Approximate values from a learned model for known or invented materials (not calculations):

| Crystal | Symmetry | Functional | dip reflectivity R_dip [%] |
|---|---|---|---|
| SrPt₂Zr₂ | I4/mmm | ML-DFT (r2SCAN) | 36.3 |